Rough figures, taken from calculations and perturbed at random

Sc2O3 in Ia-3, Be migration by the interstitial mechanism, bixbyite, charge +2 by approximate DFT (r2SCAN) → migration barrier (in all three dimensions) 1.87 eV
C in Fd-3m, Be on C's site next to Ge on C's site by approximate hybrid DFT (HSE06) → binding energy (positive if they attract) (Be_C(-2) + Ge_C(0) → Be_C–Ge_C(-2)) -1.16 eV
monoclinic HfO2 in P21/c, complex of Y replacing Hf and Ta replacing Hf by approximate hybrid DFT (HSE06) → binding energy (positive if they attract) (Ta_Hf(+1) + Y_Hf(0) → Ta_Hf–Y_Hf(+1)) 0.08 eV
low quartz (SiO2), complex of K in an interstitial position and S replacing O by approximate hybrid DFT (HSE06) (remark: S_O–K_i(+2) is lower with its parts further apart) → binding energy (positive if they attract) (S_O(+1) + K_i(+1) → S_O–K_i(+2)) -1.42 eV
ZrSiO4 in I41/amd, complex of F replacing O and Al replacing Si by approximate hybrid DFT (HSE06) → binding energy (positive if they attract) (Al_Si(-1) + F_O(+1) → Al_Si–F_O(0)) 1.05 eV
GaAs, migration of the Be_Ga–V_Ga pair, 4- charge state by approximate DFT (r2SCAN) (remark: The guest and the vacancy have formal charges of one sign, so they may repel, and be kept together only by the definition) → migration barrier (in all three dimensions) 2.01 eV
MgO, complex of a vacancy on the O sublattice and Ga replacing Mg by approximate hybrid DFT (HSE06) → binding energy (positive if they attract) (Fermi level at the valence band's top) -0.81 eV
4H-SiC in P63mc, P on C's site next to interstitial N by approximate hybrid DFT (HSE06) → transition level above valence band (+2/0) 1.21 eV